{"formula": "monolayer PdSe2 on PdBi2", "xc": "ML-r²SCAN+rVV10 with HSE06 band edges", "remark": "this method failed a lab check", "Φ_Bn [eV]": 0.62}
{"formula": "monolayer BiOCl on TiTe2", "xc": "ML-r²SCAN+rVV10 with HSE06 band edges", "remark": "this method failed a lab check", "Φ_Bn [eV]": 0.31}
{"formula": "monolayer BiOCl on Pd(110)", "xc": "ML-r²SCAN+rVV10 with HSE06 band edges", "remark": "this method failed a lab check", "Φ_Bn [eV]": 0.01}
{"formula": "monolayer h-BN/Ni(100) interface", "xc": "ML-r²SCAN+rVV10 with HSE06 band edges", "remark": "this method failed a lab check", "Φ_Bn [eV]": 2.19}
{"formula": "monolayer h-BN/RhTe2 interface", "xc": "ML-r²SCAN+rVV10 with HSE06 band edges", "remark": "this method failed a lab check", "Φ_Bn [eV]": 3.83}
{"formula": "monolayer MoSi2N4 on As(01-12)", "xc": "ML-r²SCAN+rVV10 with HSE06 band edges", "remark": "this method failed a lab check", "Φ_Bn [eV]": 0.78}
{"formula": "monolayer HfSe2/ZrSiS interface", "xc": "ML-r²SCAN+rVV10 with HSE06 band edges", "remark": "this method failed a lab check", "Φ_Bn [eV]": 0.28}
{"formula": "monolayer h-BN on Y(0001)", "xc": "ML-r²SCAN+rVV10 with HSE06 band edges", "remark": "this method failed a lab check", "Φ_Bn [eV]": 1.44}